Estimates for ideal, clean interfaces

R-3m Sr2NI(11-20) on R-3m NaErS2(10-11); ML-r2SCAN+rVV10; interfacial work of separation: 0.9 J/m^2
film of ScRh3(111) on Co2Si(001); ML-r2SCAN+rVV10; interfacial work of separation: 4.3 J/m^2
film of CuAl2(211) on InP(110); ML-r2SCAN+rVV10 (remark: this method failed a lab check: work of separation); interfacial work of separation: 1.3 J/m^2
P43212 Cu2S(101) on I4/mmm SnF4(001); ML-r2SCAN+rVV10; interfacial work of separation: 0.4 J/m^2
film of La2Si2O7(011) on Si3Ge(110) [diamond structure (100)]; ML-r2SCAN+rVV10; interfacial work of separation: 1.4 J/m^2
film of BaTiF6(01-12) on ZnP2(001); ML-r2SCAN+rVV10; interfacial work of separation: 0.5 J/m^2
Y(0001)–Li3PO4(010) (lithiophosphate type) interface; ML-r2SCAN+rVV10 (remark: this method failed a lab check: a work of adhesion's change between two substrates); interfacial work of separation: 0.8 J/m^2
film of MgAg(100) on Li2Te(111); ML-r2SCAN+rVV10 (remark: this method failed a lab check: work of separation); interfacial work of separation: 0.6 J/m^2